| Formula | Symmetry | System | Theory | Remark | Result |
|---|---|---|---|---|---|
| amorphous B₀.₅₈Al₀.₂₁Si₀.₂₁O₁.₆ | - | - | ML-r²SCAN with HSE06's shift | a learned potential made the glass; this method failed a lab check | estimated Tauc gap 7.40 eV |
| PrGa₂Ni₂Sn | Cmcm | - | ML-r²SCAN | - | formation energy -0.54 eV per atom |
| Ca3SbBr3 | I4132 | - | ML-r²SCAN | - | electronic permittivity by r2SCAN 4.45 |
| Th₂CAs | Fd3̄m | (331) surface plane | ML-RPBE | - | adsorption energy of O by RPBE -2.54 eV |